Compound  Space group  Case  Functional  Remark  Result
La2AgScGe2  P3m1, #156  -  ML-r²SCAN  -  estimated band gap 0.00 eV
two-layer NbAgP2S6  -  -  ML-r²SCAN+rVV10  this method failed a lab check  work of separation 0.254 J/m²
(110) NaLiB4O7 surface  Fdd2, #43  -  ML-r²SCAN  -  ionization energy 6.39 eV
Cu2ZnIn2S5  Cm, #8  Sn-on-In substitution  an ML model of the study of a defect (r²SCAN, against HSE06's band edges)  further charges may be stable  defect's formation energy in mid-gap, under the growth that favours it 0.50 eV
Ni3V2O6  Cc, #9  neutral Ni vacancy defect, Ni-rich growth conditions  ML-r²SCAN+U  -  formation energy 0.75 eV
Ag7TaS6  Pc, #7  W-on-Ta substitution  ML-HSE  further charges may be stable  transition level above valence band (+1/0) 1.22 eV
AgBr(110) on top of CdZnTe2(100) [zincblende (110)]  -  -  ML-r²SCAN+rVV10 with HSE06 band edges  -  valence offset (film less substrate) -0.80 eV
(210) Hf4CuGe surface  I422, #97  -  ML-r²SCAN  -  work function 3.98 eV
H28C15N4O11  C2/m, #12  H vacancy defect  ML-HSE  further charges may be stable  transition level above valence band (+1/0) 0.94 eV
SrTi0.75Ge0.25O3/Sr0.5Ca0.5HfO3 heterojunction grown on PbTiO3(001)  -  -  an ML model of a dielectric-dependent hybrid with spin–orbit coupling  this method failed a lab check  electron barrier from the first layer into the second 2.26 eV
FeNiPb6O12  Pnma  -  ML-r²SCAN+U  -  bulk modulus 107 GPa
K3Ba2NpO6  C2/m  -  ML-r²SCAN  -  mean electron effective mass 14.0 m_e
ScNbO4  C2/c, #15  -  ML-r²SCAN  -  shear modulus 63 GPa
(111) Tc2Ru2C surface  P-42m, #111  -  ML-r²SCAN  -  surface energy 2.68 J/m2
CdV2O4  Fd-3m  -  ML-r²SCAN  -  static dielectric constant 13.4
amorphous W0.6Si0.4O1.467N0.756  -  -  ML-r²SCAN+rVV10  a learned potential made the glass  Young's modulus 95 GPa
AgTe  C2/m, #12  -  ML-r²SCAN  -  formation energy -0.02 eV/atom
GaAl3N4  Cm  Fe on Ga's site  ML-r²SCAN with HSE06 band edges  further charges may be stable  transition level above valence band (0/-1) 3.64 eV
Sc5Si3  I4/mcm, #140  Si–Sc antisite pair, charge: 0  ML-r²SCAN  -  energy to exchange two nearby atoms 3.56 eV
MnHfC2  I41/amd  -  ML-HSE  -  estimated band gap 0.00 eV
(1-10) FeSc17Ir6O36 surface  P1, #1  -  ML-r²SCAN  -  ionization energy 4.50 eV
Tl2S3  R-3c, #167  S vacancy diffusion, ion charge: -2, path: the easiest  ML-r²SCAN on a learned potential's paths  -  migration barrier 0.60 eV
amorphous 91.9ZnO·8.1Ga2O3  -  -  ML-r²SCAN+rVV10  a learned potential made the glass  density 5.43 g/cm³
Ru(10-11)/ML BiOBr junction  -  -  ML-r²SCAN+rVV10  -  unrelaxed work of separation 0.65 J/m²